Machine-learning estimates, not calculations

## 4H-SiC, Bi on C's site next to F on Si's site
estimated HSE06 results
remark: shallow levels aren't counted
location of ε(+2/+1) above the valence band edge: 1.18 eV

## rutile GeO2, Mn on Ge's site next to Na on Ge's site
ML-HSE06 results
remark: shallow levels aren't counted
ε(-1/-2) referenced to the valence band edge: 1.62 eV

## monoclinic HfO2, nearest-neighbor pair of Zr in place of one Hf atom and Re on the Hf site
ML-HSE06 results
remark: shallow levels aren't counted
0/-1 ionization level above the VBM: 4.83 eV

## wurtzite AlN, P on Al's site next to a vacancy of Al
estimated HSE06 results
remark: shallow levels aren't counted
+1/0 charge-state transition energy above the VBM: 1.68 eV

## rutile SnO2, P_Sn-Cu_i complex
estimated HSE06 results
remark: shallow levels aren't counted
transition level for +3/+2 relative to the VBM: 1.22 eV

## crystalline InGaZnO4, with Ga and Zn ordered in rows, W replacing a Ga atom next to a Mn atom at an interstitial site
ML-predicted HSE06 results
remark: shallow levels aren't counted
+3/+2 thermodynamic level (from VBM): 2 eV

## zinc-blende InP (F-43m), C on P's site next to Li on In's site
ML-predicted HSE06 results
remark: shallow levels aren't counted
transition level above valence band (-2/-3): 1.13 eV

## wurtzite GaN, Na on Ga's site next to interstitial O
ML-estimated HSE06 results
remark: shallow levels aren't counted
position of the 0/-1 level above the VBM: 0.91 eV

## bixbyite Y2O3, extra, interstitial Co atom beside substitutional Cl on the O sublattice
ML-predicted HSE06 results
remark: shallow levels aren't counted
E(+3/+2) − E_VBM: 2 eV

## zinc-blende GaP, interstitial H next to interstitial O
ML-HSE06 results
remark: shallow levels aren't counted
position of the +1/-1 level above the VBM: 1.4 eV

## m-ZrO2, complex of one Te atom in place of a host O atom and the Be_i defect at nearest-neighbour separation
estimated HSE06 results
remark: shallow levels aren't counted
thermodynamic +6/+4 level above the valence band: 0.86 eV

## wurtzite ZnO, P on O's site next to a vacancy of Zn
ML-estimated HSE06 results
remark: shallow levels aren't counted
thermodynamic charge transition level (+1/-1) from the valence band: 1.83 eV